BaCaTi2O6 (space group I4mm)
functional: ML-hybrid DFT (HSE06)
predicted band gap: 3.45 eV